Surrogate-model predictions

Task: estimate the ML-predicted r2SCAN+rVV10 result for Fm-3m ScSe(100) on P42/nmc HfO2(100) (remark: this method failed a lab check: work of separation).
Answer: work of separation 1.1 J/m²

Q: What does ML-predicted r2SCAN+rVV10 give for Ge(100) [Fd-3m] covered by Pd20Te7(01-12) [R-3] (remark: this method failed a lab check: work of separation)?
A: The work of separation is 2 J/m².